Estimates, from a fitted model

# ML-estimated lattice constant [nm]; ML-estimated Debye temperature [K]; ML-estimated melting point [K]
Y0.66Eu0.34Pd3S4 [Pm-3n]: 0.721 265 1469
As₅Gd₄Mn₂ [P3̄m1]: 0.4455 260 1851
NbKN₂ [Fd3̄m]: 0.638 351 1576
FeMgSbAs₂O₇ [I4₁/a]: 0.945 342 1048
Ni₂HfMg₃ [Fd3̄m]: 1.074 351 1185
YCu₄.₈Fe₀.₂ [P6/mmm]: 0.5748 324 1247
Ga₀.₉₉Co₀.₀₁O [P6₃/mmc]: 0.4072 386 1617
CrHgS₄C₄N₄ [I4̄]: 1.168 189 593
Na0.8K0.2NO3 [R-3c]: 0.645 312 577
Ba₀.₈₅Pb₀.₁₅ErFeCuO₅ [P4mm]: 0.3839 375 1712
LaK₃I₆ [Fm3̄m]: 1.182 114 848
SrCd₂As₀.₈P₁.₂ [I4/mmm]: 0.4427 271 1349
RhRbBr [P6̄2m]: 0.5326 148 945
AgInV₄S₈ [F4̄3m]: 1.050 303 1485
K21Tl3Se12O16 [R-3c]: 1.093 205 867
Ni₃MgN [Pm3̄m]: 0.3766 345 1385